These calculated values have been blurred a little, so none is exact

β-Si3N4, interstitial H immediately neighbouring H at an interstitial site by approximate HSE06 => energy lowering upon pairing, H_i(-1) + H_i(+1) → H_i–H_i(0) 3.19 eV
4H-SiC, Sc occupying one Si site paired with one Be atom in place of a host Si atom at nearest-neighbour distance by approximate HSE06 (remark: Be_Si–Sc_Si can rearrange into a lower defect) => energy lowering upon pairing, Be_Si(-1) + Sc_Si(0) → Be_Si–Sc_Si(-1) 0.75 eV
HfZrO4 (space group Pc), Mg_Hf-Mg_Hf complex, an ordered alloy by approximate HSE06 (remark: the host may rearrange around Mg_Hf–Mg_Hf(-2)) => binding energy (positive if they attract) (Mg_Hf(-1) + Mg_Hf(-1) → Mg_Hf–Mg_Hf(-2)) 1.36 eV
polar orthorhombic HfO2 (space group Pca21), C-on-O substitution as a nearest neighbour of a single H interstitial by approximate HSE06 (remark: the host may rearrange around C_O–H_i(+7); C_O–H_i(+7) may not be converged; the host may rearrange around C_O(+6); C_O(+6) may not be converged) => energy lowering upon pairing, C_O(+6) + H_i(+1) → C_O–H_i(+7) -1.57 eV
BN (space group F-43m), C on the N site next to a vacant B site by approximate HSE06 (remark: C_N–v_B(+1) can rearrange into a lower defect; C_N–v_B can rearrange into a lower defect) => binding energy of the pair in charge state +1 1.77 eV